{"compound": "Re2RuZn2P3", "space_group": "No. 62", "method": "ML-r2SCAN meta-GGA", "interband ε2 (0.5 eV)": 23.6}
{"compound": "PtAuSi", "space_group": "No. 216", "method": "ML-r2SCAN meta-GGA", "interband ε2 (0.5 eV)": 30.5}